ML-r2SCAN with HSE06 band edges predicts that a Mg atom occupying an In lattice site (MgIn) in In₃PO₄ (space group No. 173) (in the growth that favours it most) (remark: further charges may be stable) has a defect formation enthalpy with the Fermi energy at midgap of 1.8 eV.
ML-r2SCAN with HSE06 band edges gives a Si atom occupying a P lattice site (SiP) in KCaP (space group No. 189) (in the growth that favours it most) (remark: further charges may be stable) a defect formation enthalpy with the Fermi energy at midgap of 0.9 eV.
ML-r2SCAN with HSE06 band edges gives a Ti-on-O antisite (TiO) in Ti₂BaO₅ (space group No. 5) (in the growth that favours it most) (remark: further charges may be stable) a defect formation enthalpy with the Fermi energy at midgap of -1.4 eV.
ML-r2SCAN+rVV10 with HSE06 band edges gives a Li atom occupying a Cd lattice site (LiCd) in Cd₂HgTe₂Se (space group No. 36) (in the growth that favours it most) (remark: further charges may be stable) a defect formation enthalpy with the Fermi energy at midgap of 0.3 eV.
ML-r2SCAN with HSE06 band edges predicts that the O self-interstitial (Oᵢ) in PtTi₁₅Ca₃Sr₉O₄₄ (space group No. 2) (in the growth that favours it most) (remark: further charges may be stable) has a defect formation enthalpy with the Fermi energy at midgap of 2.1 eV.
ML-r2SCAN with HSE06 band edges predicts that a Ga-on-Sr antisite (GaSr) in GaSrSbO₅ (space group No. 15) (in the growth that favours it most) (remark: further charges may be stable) has a defect formation enthalpy with the Fermi energy at midgap of 1.9 eV.
ML-r2SCAN with HSE06 band edges gives a missing La atom (VLa) in TaZnLaSrO₆ (space group No. 7) (in the growth that favours it most) (remark: further charges may be stable) a defect formation enthalpy with the Fermi energy at midgap of 0.2 eV.
ML-r2SCAN with HSE06 band edges gives interstitial Hf in CaHfN2 (space group I-4m2) (in the growth that favours it most) (remark: further charges may be stable) a defect formation enthalpy with the Fermi energy at midgap of 3.7 eV.
ML-r2SCAN with HSE06 band edges gives the O self-interstitial (Oᵢ) in CuSc₂P₄O₁₄ (space group No. 14) (in the growth that favours it most) (remark: further charges may be stable) a defect formation enthalpy with the Fermi energy at midgap of 2.8 eV.
an ML model of the study of a defect (r2SCAN, against HSE06's band edges, with one trapped carrier's self-interaction removed) predicts that a Nb atom occupying a Hf lattice site (NbHf) in HfO₂ (space group No. 14) (remark: further charges may be stable) has a defect formation energy at mid-gap under the most favorable growth conditions of 0.2 eV.
an ML model of the study of a defect (r2SCAN, against HSE06's band edges) predicts that a Cr atom occupying a Ga lattice site (CrGa) in Ga₂InP₃ (space group No. 36) (remark: further charges may be stable) has a defect formation energy at mid-gap under the most favorable growth conditions of 1.4 eV.
ML-r2SCAN with HSE06 band edges predicts that a Lu-on-vanadium antisite (Lu_V) in VLuO₄ (space group No. 13) (in the growth that favours it most) (remark: further charges may be stable) has a defect formation enthalpy with the Fermi energy at midgap of 3.1 eV.
ML-r2SCAN with HSE06 band edges predicts that a missing Ru atom (VRu) in RuAs₂ (space group No. 14) (in the growth that favours it most) (remark: further charges may be stable) has a defect formation enthalpy with the Fermi energy at midgap of 2.6 eV.
ML-r2SCAN with HSE06 band edges predicts that interstitial Se in Mg3ZnSe4 (space group Pm-3m) (in the growth that favours it most) (remark: further charges may be stable) has a defect formation enthalpy with the Fermi energy at midgap of 2.3 eV.
an ML model of the study of a defect (r2SCAN+rVV10, against HSE06's band edges) gives H in an interstitial position (Hᵢ) in Bi₄SiSe₇ (space group No. 164) (remark: further charges may be stable) a defect formation energy at mid-gap under the most favorable growth conditions of 0.8 eV.
an ML model of the study of a defect (r2SCAN+rVV10, against HSE06's band edges) gives N in an interstitial position (Nᵢ) in As₂Te₃ (space group No. 12) (remark: further charges may be stable) a defect formation energy at mid-gap under the most favorable growth conditions of 3.0 eV.
an ML model of the study of a defect (r2SCAN+rVV10, against HSE06's band edges) predicts that Cd on Bi's site in CdBiPS (space group R3m) (remark: further charges may be stable) has a defect formation energy at mid-gap under the most favorable growth conditions of 0.6 eV.
ML-r2SCAN+rVV10 with HSE06 band edges gives N on S's site in Nb2S9 (space group P-1) (in the growth that favours it most) (remark: further charges may be stable) a defect formation enthalpy with the Fermi energy at midgap of 2.3 eV.
ML-r2SCAN+rVV10 with HSE06 band edges gives the Pr self-interstitial (Prᵢ) in PrSb₃Te₆ (space group No. 166) (in the growth that favours it most) (remark: further charges may be stable) a defect formation enthalpy with the Fermi energy at midgap of 2.4 eV.
an ML model of the study of a defect (r2SCAN, against HSE06's band edges) gives a Ga atom occupying a Sc lattice site (GaSc) in Nb₃Sc₁₁O₂₄ (space group No. 1) (remark: further charges may be stable) a defect formation energy at mid-gap under the most favorable growth conditions of 0.4 eV.
ML-r2SCAN+rVV10 with HSE06 band edges gives Cd on Ca's site in CaHg2CdTe4 (space group I-42m) (in the growth that favours it most) (remark: further charges may be stable) a defect formation enthalpy with the Fermi energy at midgap of -0.1 eV.
an ML model of the study of a defect (r2SCAN, against HSE06's band edges) predicts that a Si atom occupying a N lattice site (SiN) in HfMgN₂ (space group No. 141) (remark: further charges may be stable) has a defect formation energy at mid-gap under the most favorable growth conditions of 5.2 eV.
ML-r2SCAN+rVV10 with HSE06 band edges gives N on Se's site in TeSe5 (space group C2) (in the growth that favours it most) (remark: further charges may be stable) a defect formation enthalpy with the Fermi energy at midgap of 3.3 eV.
an ML model of the study of a defect (r2SCAN+rVV10, against HSE06's band edges) gives a Cd atom occupying an In lattice site (CdIn) in InTlS₂ (space group No. 194) (remark: further charges may be stable) a defect formation energy at mid-gap under the most favorable growth conditions of 0.1 eV.